formula & method & result \\
\hline
TaON(100) (P2_1/c)/As2Te3(001) (C2/m), coincidence cell 2 & ML-r2SCAN+rVV10 with HSE06 band edges & valence band step from As2Te3 to TaON -2.51 eV \\
Bi4O7(010) (P-1)/CdTe(110) (F-43m) & ML-r2SCAN+rVV10 with HSE06 band edges & valence band step from CdTe to Bi4O7 -1.05 eV \\
ZnAl2Se4(100) (I-4)/Ge(100) (Fd-3m), coincidence cell 4 & ML-r2SCAN+rVV10 with HSE06 band edges & valence band step from Ge to ZnAl2Se4 -1.68 eV \\
Bi2Se3(0001) (R-3m)/MgRh2O4(111) (Fd-3m) & ML-r2SCAN+rVV10 with HSE06 band edges & valence band step from MgRh2O4 to Bi2Se3 0.15 eV \\
CdBr2(0001) (P6_3mc) [4H polytype]/Cu2ZnSiTe4(110) (I-42m) & ML-r2SCAN+rVV10 with HSE06 band edges & valence band step from Cu2ZnSiTe4 to CdBr2 -2.88 eV \\
R-3c Ba3W2O9(01-12) on Pm-3m CsCl(110) & ML-r2SCAN+rVV10 with HSE06 band edges & valence band step from CsCl to Ba3W2O9 0.21 eV \\
RuAl2(001) (Fddd)/Ta3N5(001) (Cmcm) & ML-r2SCAN+rVV10 with HSE06 band edges & valence band step from Ta3N5 to RuAl2 2.22 eV \\
ZrO2(100) (P4_2/nmc)/LiAlGe(100) (F-43m) & ML-r2SCAN+rVV10 with HSE06 band edges & valence band step from LiAlGe to ZrO2 -4.90 eV \\
GeO2(10-10) (P3_121)/Bi2Te2Se(0001) (R-3m) & ML-r2SCAN+rVV10 with HSE06 band edges & valence band step from Bi2Te2Se to GeO2 -3.20 eV \\
SrN2O6(100) (Pa-3)/Ga2O3(10-11) (R-3c) & ML-r2SCAN+rVV10 with HSE06 band edges & valence band step from Ga2O3 to SrN2O6 -0.57 eV \\
R-3m Bi2Te3(0001) on Pbam PbZrO3(011) & ML-r2SCAN+rVV10 with HSE06 band edges & valence band step from PbZrO3 to Bi2Te3 1.12 eV \\
InOF(101) (Fddd)/SrTiO3(110) (Pm-3m) & ML-r2SCAN+rVV10 with HSE06 band edges & valence band step from SrTiO3 to InOF -1.02 eV \\